Values estimated by a neural network for materials that may not exist (not simulated directly).

Crystal & Functional & Remark & Elastic modulus [GPa] \\
\hline
non-crystalline 83Ta2O5-17Nb2O5 (mol%) & ML-r2SCAN+rVV10 & a learned potential made the glass & 87 \\
a-Fe58B19Sc13Ga10 & ML-r2SCAN meta-GGA & a learned potential made the glass; the modulus is about 15% above a fully relaxed glass's & 130 \\
non-crystalline 46.7SiO2-44.6BaO-8.7K2O (mol%) & ML-r2SCAN+rVV10 & a learned potential made the glass & 47 \\
amorphous Sn72Ta28 oxide & ML-r2SCAN+rVV10 & a learned potential made the glass & 117 \\